Machine-learning estimates for materials that may not exist (not simulated directly):

Ca₃LaS₄ (Cmmm, orthorhombic) by ML-DFT-r2SCAN => estimated energy band gap 0.00 eV
Ga₂GeTe (I-42d, tetragonal), Ni replacing Ga (Ni_Ga) by ML-r2SCAN+rVV10 with HSE06 band edges (remark: further charges may be stable) => (−/0) acceptor level above the valence band 0.30 eV
a-P₀.₉Be₀.₁O₂.₃₅/Ge interface by ML-r2SCAN with hybrid band edges (remark: a learned potential made the glass; this method failed a lab check) => conduction band offset (P₀.₉Be₀.₁O₂.₃₅ minus Ge) 4.62 eV
Mn-doped W at 550 K by ML-DFT-r2SCAN => intergranular segregation free energy -0.66 eV